At the ML-r²SCAN, quasi-harmonic to first order level, SrLaMg₆ (Amm2) shows a r2SCAN-calculated average linear thermal expansivity at T = 300 K of 18.9 10⁻⁶/K.
According to ML-r²SCAN+rVV10, Ca8P2N3 (C2/m) has a plasma energy ħω_p of 0.91 eV.
At the ML-DFT-r2SCAN level, the amorphous SiO₂/HfO₂ interface with 10.9×10¹⁴ cations per cm² (50% Bi, 50% Ta) added as an oxide layer (remark: a learned potential made the glass; this method failed a lab check; the HfO2 is largely crystalline) shows a threshold voltage shift of -0.465 V.
According to ML-r²SCAN+rVV10 with HSE06 band edges, a Co(0001)/MgWO₄(010) (wolframite structure) stack has an electron injection barrier of 0.75 eV.
At the ML-r²SCAN with HSE06 band edges level, a zirconium interstitial in Pb₂ZrTiO₆ (Amm2) (remark: further charges may be stable) shows a (+1/0) thermodynamic transition level above the valence band edge of 3.26 eV.
At the ML-DFT-r2SCAN level, the (201̄) surface of Sr₃Ge₂N₂ (P2₁/m) shows a surface energy σ of 0.78 J/m².
At the ML-r²SCAN+rVV10 level, the orthorhombic V₃B₄(001)/orthorhombic perovskite SrNbO₃(010) interface (remark: this method failed a lab check) shows a work of separation W_sep of 3.80 J/m².
At the ML-DFT-PBEsol level, the (111) surface of Ta₆Nb₁₂PN₁₅ (P4̄m2) shows a surface energy σ of 2.50 J/m².
According to ML-DFT-r2SCAN, a neutral O vacancy in Ti18Ge2CBr4N2O9 (P-1) (O-rich) has a formation energy of 5.37 eV.
At the ML-r²SCAN+rVV10 with HSE06 band edges level, rhombohedral TlSbTe₂(101̄4) with a Th3P4-type Th₃Sb₄(110) overlayer shows a valence band step from TlSbTe₂ to Th₃Sb₄ of -0.16 eV.
At the ML-DFT-r2SCAN level, La₅Y₄Pd₂Rh₄Au (P4/nmm) shows a plasma energy ħω_p of 3.41 eV.
According to ML-DFT-r2SCAN, HfVIr₆B₈ (P6̄) has a modulus of elasticity in shear of 123 GPa.
At the ML-r²SCAN+rVV10 level, the cubic ScPtSb(110)/cubic HfPdSn(110) interface (remark: this method failed a lab check) shows a work of separation W_sep of 3.10 J/m².
At the ML-r²SCAN+rVV10 level, amorphous B–Y–O (25.6 at.% B, 14.4 at.% Y and 60 at.% O) (remark: a learned potential made the glass) shows a dens. of 3.57 g/cm3.
At the ML-r²SCAN+rVV10 level, a Ru(0001) contact to ML HfS₂ shows a work of separation without relaxation of 1.62 J/m².
According to ML-DFT-HSE06, an oxygen substitutional on fluorine in GaAlF₆ (R3̄) (remark: further charges may be stable) has a (0/−1) thermodynamic transition level above the valence band edge of 4.97 eV.
At the ML-DFT-r2SCAN level, the (411) surface of Mn2Al3 (I4/mmm) shows a surface energy σ of 1.50 J/m².
At the ML-DFT-HSE06 level, ZnBeSi₂N₄ (P2₁) shows an estimated band gap of 5.75 eV.
At the ML-DFT-r2SCAN level, Tl₂ZnB₂O₅ (P1) shows an effective mass (holes) of 2.84 m_e.
According to ML-DFT-r2SCAN, IrRh₂ (I4/mmm) has a plasma energy ħω_p of 8.84 eV.
At the ML-r²SCAN+rVV10 with HSE06 band edges level, Mn on In's site in Ag2InGaTe4 (I-4) (remark: further charges may be stable) shows a (0/−1) thermodynamic transition level above the valence band edge of 0.16 eV.
At the ML-r²SCAN+rVV10 level, InGe₂₀Se₂ (P3̄m1) shows a formation enthalpy of -0.05 eV per atom.
According to ML-r²SCAN+rVV10 with HSE06 band edges, P-6m2 ZrTe(10-11) on F-43m ScPdSb(110) (remark: this method failed a lab check) has an electron injection barrier of 0.45 eV.
At the ML-r²SCAN+rVV10 with HSE06 band edges level, P63/mmc AlTi4N3(0001) on P63/mmc MoTe2(0001) (remark: this method failed a lab check) shows an electron injection barrier of 0.36 eV.